amorphous Al55Zr25Ba20 oxynitride with 47% N by ML-DFT-r2SCAN (remark: a learned potential made the glass) => static dielectric constant 14.5
Fm-3m lithium telluride (111) covered by Im-3m tantalum(110), fit 2 by ML-r2SCAN+rVV10 (remark: this method failed a lab check) => W$_{sep}$ 0.89 J m⁻²
NaGeCl3 in Pna21 by ML-r2SCAN+rVV10, without spin-orbit coupling, over all directions => m$_{e}$* 1.36 m₀
indium ruthenium oxide (InRu$_{15}$O$_{32}$) in Cm, no. 8 by ML-r2SCAN+U => compression modulus 205 GPa
gadolinium scandium oxide (Gd$_{3}$Sc$_{5}$O$_{12}$) in Ia-3d, no. 230 by ML-DFT-r2SCAN => average lattice thermal conductivity κ$_{L}$ at 300 K without isotope scattering (Boltzmann transport equation, r2SCAN) 2.35 W/m-K
BaPrMn4P4 in P4/mmm by ML-DFT-HSE06 (remark: 4f levels left out) => predicted energy band gap 0.00 eV
amorphous Te$_{54}$Sb$_{23}$Ge$_{15}$Si$_{8}$ by an ML model of a learned potential => mass density ρ$_{m}$ 5.43 g/cm^3
In0.875Ga0.125As/In0.1875Ga0.8125P0.125Sb0.875 on Al0.6875Ga0.3125Sb(110) by ML-HSE06+SOC (remark: this method failed a lab check) => conduction-band offset (In$_{0.1875}$Ga$_{0.8125}$P$_{0.125}$Sb$_{0.875}$ minus In$_{0.875}$Ga$_{0.125}$As) 0.76 eV
intermetallic CoNi$_{5}$Pt$_{2}$ in C2/m, no. 12, (100)-oriented surface by ML-DFT-r2SCAN => surface energy σ 2.19 J m⁻²
CuPd(110)/magnesium orthosilicate (100) interface by ML-r2SCAN+rVV10 with HSE06 band edges => Schottky barrier height for electrons 3.84 eV
strontium iridium boride (SrIr$_{4}$B) in P6/mmm, no. 191 by ML-DFT-r2SCAN => predicted energy band gap 0.00 eV
Fm-3m Au(111) on Pmmn RuB2(001) by ML-r2SCAN+rVV10 (remark: this method failed a lab check) => W$_{sep}$ 2.69 J m⁻²